Surrogate-model predictions

With ML-estimated r2SCAN+rVV10, we obtain for BaI2(001) grown on CsS(010) a work of separation per unit area of 0.48 J/m². Calculations on Fm-3m Ir(111) on Fm-3m HfB12(110) with ML-estimated r2SCAN+rVV10 yield a work of separation per unit area of 6.18 J/m². With ML-estimated r2SCAN+rVV10, we obtain for TmAu(111) grown on Cs2TeBr6(111) (remark: this method failed a lab check: work of separation) a work of separation per unit area of 1.61 J/m². With ML-estimated r2SCAN+rVV10, we obtain for Ac(100) grown on YSF(10-10) (remark: this method failed a lab check: work of separation) a work of separation per unit area of 1.07 J/m². Calculations on Li2Se(110) grown on KErS2(10-14) with ML-estimated r2SCAN+rVV10 yield a work of separation per unit area of 0.6 J/m². With ML-estimated r2SCAN+rVV10, we obtain for Co2Si(001) grown on In(001) a work of separation per unit area of 2.19 J/m². Calculations on Mg(0001)/B-terminated W2B(001) (CuAl2 type) with ML-estimated r2SCAN+rVV10 (remark: this method has passed no lab check, and failed one on pairs that react) yield an interface separation energy of 2.4 J/m². With ML-estimated r2SCAN+rVV10, we obtain for Rh2O3(100) grown on CdP2(100) a work of separation per unit area of 1.82 J/m². Calculations on SrTiO3(110) grown on hexagonal MoS2(0001) with ML-estimated r2SCAN+rVV10 yield a work of separation per unit area of 0.32 J/m². With ML-estimated r2SCAN+rVV10, we obtain for CoGa3(100) grown on GdSb(100) a work of separation per unit area of 1.59 J/m². Calculations on hexagonal C(0001) grown on K2PtCl4(111) with ML-estimated r2SCAN+rVV10 (remark: this method failed a lab check: work of separation) yield a work of separation per unit area of 0.18 J/m². Calculations on MgAg(100) grown on Pd3S(110) with ML-estimated r2SCAN+rVV10 yield a work of separation per unit area of 3.16 J/m². With ML-estimated r2SCAN+rVV10, we obtain for TiSi2(010) (Cmcm) grown on La2O2Te(102) (remark: this method failed a lab check: work of separation) a work of separation per unit area of 1.17 J/m². Calculations on Cs(100) grown on TaB(111) with ML-estimated r2SCAN+rVV10 yield a work of separation per unit area of 0.98 J/m². Calculations on FeGa3(111) grown on BaAgP(0001) with ML-estimated r2SCAN+rVV10 yield a work of separation per unit area of 1.28 J/m². Calculations on Li2Te(111) grown on rhombohedral Al2O3(0001) with ML-estimated r2SCAN+rVV10 yield a work of separation per unit area of 1.79 J/m². With ML-estimated r2SCAN+rVV10, we obtain for CaPtO3(010) grown on CuBSe2(110) a work of separation per unit area of 0.97 J/m². With ML-estimated r2SCAN+rVV10, we obtain for PtAl(110) grown on AlP(110) (remark: this method failed a lab check: work of separation) a work of separation per unit area of 2.13 J/m². With ML-estimated r2SCAN+rVV10, we obtain for P-62m Pd2Ge(11-21) on R-3m CuRhO2(10-14) (remark: this method failed a lab check: work of separation) a work of separation per unit area of 1.86 J/m². With ML-estimated r2SCAN+rVV10, we obtain for Ba2Bi2O5(100) grown on CuPN2(110) a work of separation per unit area of 1.73 J/m². With ML-estimated r2SCAN+rVV10, we obtain for Nb2GaC(0001) grown on CeO2(110) (remark: this method failed a lab check: work of separation) a work of separation per unit area of 2.94 J/m². Calculations on CaZnF4(001) grown on NdAlO3(10-14) with ML-estimated r2SCAN+rVV10 yield a work of separation per unit area of 1.64 J/m². With ML-estimated r2SCAN+rVV10, we obtain for Ru(10-11) grown on rhombohedral Ga2O3(01-12) (remark: this method failed a lab check: work of separation) a work of separation per unit area of 2.2 J/m². Calculations on F-43m ScPdSb(110) on I-42d AgInTe2(001) with ML-estimated r2SCAN+rVV10 yield a work of separation per unit area of 1.5 J/m². Calculations on Mg(0001) grown on W2B(211) with ML-estimated r2SCAN+rVV10 yield a work of separation per unit area of 2.97 J/m². With ML-estimated r2SCAN+rVV10, we obtain for PtSi(101) grown on Li(111) a work of separation per unit area of 2.65 J/m². With ML-estimated r2SCAN+rVV10, we obtain for HfSi2(010) grown on Ba3GeO(010) (remark: this method failed a lab check: work of separation) a work of separation per unit area of 1.19 J/m². Calculations on Ag(001)/Ti2N(110) (anti-rutile type) with ML-estimated r2SCAN+rVV10 (remark: this method has passed no lab check, and failed one on pairs that react) yield an interface separation energy of 2.55 J/m². With ML-estimated r2SCAN+rVV10, we obtain for FeRh(100) grown on CuAl(10-1) a work of separation per unit area of 3.55 J/m². With ML-estimated r2SCAN+rVV10, we obtain for Imm2 Cu2GeTe3(010) on Pm-3m ScAl3(100) a work of separation per unit area of 1.27 J/m². With ML-estimated r2SCAN+rVV10, we obtain for Pnma NiGe(001) on P4/mmm TiAl(110) a work of separation per unit area of 2.83 J/m². Calculations on ScVO4(101) grown on MgV2O6(001) with ML-estimated r2SCAN+rVV10 yield a work of separation per unit area of 0.97 J/m².